Q: What does an ML model of a learned potential give for amorphous Ga15Sb15Ge4S66?
A: The density is 3.4 g/cm³.

Q: What does an ML model of a learned potential give for La0.54Si0.37Mg0.09O1.64 glass?
A: The density is 4.9 g/cm³.

Task: estimate the ML model of a learned potential result for amorphous Sb15Ge15As19Te42Se9.
Answer: density 5.3 g/cm³

Task: estimate the ML model of a learned potential result for silicon magnesium oxynitride glass (Si0.59Mg0.41O1.407N0.122).
Answer: density 2.6 g/cm³

Task: estimate the ML model of a learned potential result for amorphous As47Ge20Te29Se4.
Answer: density 5.0 g/cm³

Q: What does an ML model of a learned potential give for amorphous Si67Al31La2 oxide?
A: The density is 2.4 g/cm³.

Q: What does an ML model of a learned potential give for amorphous Mg47Al26Si21Ti6 oxide?
A: The density is 2.8 g/cm³.

Q: What does an ML model of a learned potential give for amorphous Ge24Si8Se51Te17?
A: The density is 4.1 g/cm³.

Q: What does an ML model of a learned potential give for amorphous Si66Al20Sc14 oxide?
A: The density is 2.4 g/cm³.

Q: What does an ML model of a learned potential give for S0.38Ga0.24Se0.2Te0.18 glass?
A: The density is 4.1 g/cm³.

Task: estimate the ML model of a learned potential result for La0.42Si0.31Ta0.27O1.93 glass.
Answer: density 5.7 g/cm³

Q: What does an ML model of a learned potential give for S0.57Te0.26Ga0.17 glass?
A: The density is 3.8 g/cm³.

Q: What does an ML model of a learned potential give for Se0.73Te0.14Ge0.13 glass?
A: The density is 4.3 g/cm³.

Q: What does an ML model of a learned potential give for amorphous Ge17As21Se51Te11?
A: The density is 4.3 g/cm³.

Task: estimate the ML model of a learned potential result for Te0.63Sb0.37 glass.
Answer: density 6.1 g/cm³

Task: estimate the ML model of a learned potential result for silicon magnesium oxynitride glass (Si0.71Mg0.29O1.561N0.1).
Answer: density 2.5 g/cm³

Q: What does an ML model of a learned potential give for Sr0.38Si0.37Al0.25O1.5 glass?
A: The density is 3.4 g/cm³.

Task: estimate the ML model of a learned potential result for Te0.42Se0.39Si0.12Sb0.07 glass.
Answer: density 4.7 g/cm³

Q: What does an ML model of a learned potential give for S0.6As0.28Se0.12 glass?
A: The density is 3.0 g/cm³.

Q: What does an ML model of a learned potential give for amorphous Ti51Si24Al25 oxynitride with 29% N?
A: The density is 3.6 g/cm³.

Q: What does an ML model of a learned potential give for Si0.7Y0.3O1.85 glass?
A: The density is 3.1 g/cm³.

Q: What does an ML model of a learned potential give for As0.33Se0.32S0.24Te0.11 glass?
A: The density is 4.0 g/cm³.

Q: What does an ML model of a learned potential give for amorphous La65Se24Mg11 oxide?
A: The density is 5.4 g/cm³.

Task: estimate the ML model of a learned potential result for silicon aluminum scandium oxynitride glass (Si0.71Al0.23Sc0.06O1.067N0.525).
Answer: density 2.7 g/cm³

Q: What does an ML model of a learned potential give for Ga0.45S0.34Se0.13Si0.08 glass?
A: The density is 3.8 g/cm³.

Task: estimate the ML model of a learned potential result for Si0.73Mg0.27O1.73 glass.
Answer: density 2.4 g/cm³

Task: estimate the ML model of a learned potential result for S0.62As0.3Ga0.08 glass.
Answer: density 3.0 g/cm³

Q: What does an ML model of a learned potential give for amorphous Si55Al26Mg19 oxide?
A: The density is 2.5 g/cm³.

Q: What does an ML model of a learned potential give for La0.38Si0.32Sr0.21Ti0.09O1.6 glass?
A: The density is 4.6 g/cm³.

Q: What does an ML model of a learned potential give for S0.41Si0.23Ge0.17Se0.12Sb0.07 glass?
A: The density is 2.7 g/cm³.

Task: estimate the ML model of a learned potential result for Sr0.56Si0.41Ti0.03O1.44 glass.
Answer: density 3.7 g/cm³

Task: estimate the ML model of a learned potential result for Ge0.74Mg0.26O1.74 glass.
Answer: density 3.4 g/cm³